Crystal, Space group, Functional, "ωLO,max [cm^-1]"
triclinic Sr₄La₄O₁₁, "P1, no. 1", ML-r²SCAN, 613